Output of a DFT surrogate for materials that may not exist (not simulated directly).

ML-r²SCAN+rVV10 predicts that trigonal SrCaMg$_{4}$BiSb$_{3}$ (space group No. 156) (temp. 300 K) has a lattice thermal diffusivity of 2.23 mm²/s.
ML-r2SCAN predicts that monoclinic Ag$_{14}$HgPd$_{7}$F$_{30}$ (space group No. 12) (temp. 300 K) has a lattice thermal diffusivity of 0.336 mm²/s.
ML-r2SCAN gives triclinic CaAg$_{2}$ZnF$_{8}$ (space group No. 2) (temp. 300 K) a lattice thermal diffusivity of 0.56 mm²/s.
ML-r2SCAN predicts that monoclinic C$_{18}$H$_{16}$N$_{6}$ (space group No. 14) (temp. 300 K) has a lattice thermal diffusivity of 1.03 mm²/s.
ML-r2SCAN gives orthorhombic Ca$_{3}$InP$_{3}$ (space group No. 62) (temp. 300 K) a lattice thermal diffusivity of 1.41 mm²/s.
ML-r²SCAN+U gives orthorhombic Cu$_{2}$Ti$_{2}$GeO$_{8}$ (space group No. 38) (temp. 300 K) a lattice thermal diffusivity of 2.10 mm²/s.
ML-r2SCAN predicts that tetragonal BaGe$_{2}$S$_{3}$ (space group No. 92) (temp. 300 K) has a lattice thermal diffusivity of 0.61 mm²/s.
ML-r2SCAN gives RaZnO2 (space group Cmmm) (at 300 K) a lattice thermal diffusivity of 1.80 mm²/s.
ML-r²SCAN+rVV10 predicts that orthorhombic GaAlSe$_{3}$ (space group No. 36) (temp. 300 K) has a lattice thermal diffusivity of 3.49 mm²/s.
ML-r²SCAN+rVV10 predicts that SiPbS3 (space group C2/m) (T = 300 K) has a lattice thermal diffusivity of 0.60 mm²/s.
ML-r²SCAN+rVV10 gives trigonal AlGeS$_{3}$ (space group No. 162) (temp. 300 K) a lattice thermal diffusivity of 6.4 mm²/s.
ML-r²SCAN+U gives Ra3Fe2TiO9 (space group P63mc) (at 300 K) a lattice thermal diffusivity of 1.28 mm²/s.